These calculated values have been blurred a little, so none is exact

ferroelectric orthorhombic HfO₂, N_O-Sr_Hf | approximate DFT-HSE06 | ε(0/+1) − E_v 2.29 eV
zinc-blende GaAs (F-43m), O on As's site next to Se on As's site | approximate DFT-HSE06 (remark: the host may rearrange around O_As–Se_As(0)) | ε(0/+2) − E_v 0.38 eV
sapphire (Al₂O₃), Ca_Al-Ge_Al | approximate DFT-HSE06 (remark: some electrons of Ca_Al–Ge_Al(-4) may be the host's own; some electrons of Ge_Al(-3) may be the host's own) | complex binding energy ((Ca_Al–Ge_Al)⁻⁴ formed from Ca_Al⁻¹ + Ge_Al⁻³, positive = bound) -0.76 eV
4H-SiC (P6₃mc, no. 186), Be_Si-Sc_Si | approximate DFT-HSE06 (remark: Be_Si–Sc_Si(+1) can rearrange into a lower defect; Be_Si–Sc_Si can rearrange into a lower defect) | ε(0/+1) − E_v 0.25 eV
quartz (SiO₂) (P3₂21, no. 154), Ga_Si-Mg_Si | approximate DFT-HSE06 (remark: the host may rearrange around Mg_Si(0)) | complex binding energy ((Ga_Si–Mg_Si)⁻¹ formed from Ga_Si⁻¹ + Mg_Si⁰, positive = bound) 1.19 eV
hexagonal gallium nitride (GaN) (P6₃mc, no. 186), Ga-vacancy-assisted migration of Ga-site B, wurtzite, 3- charge state | approximate DFT-HSE06 | 3D migration barrier 1.89 eV
BN (P63/mmc), F migration by the vacancy mechanism, hexagonal, on N's site, paired with a vacancy of N, charge +3 | approximate DFT-HSE06 (remark: r2SCAN's barrier changed by -0.39 eV from the smaller supercell to the larger, so it may not be converged in the cell's size; The guest and the vacancy have formal charges of one sign, so they may repel, and be kept together only by the definition; At the highest saddle the closed shell isn't the lowest electronic state) | 3D migration barrier 4.64 eV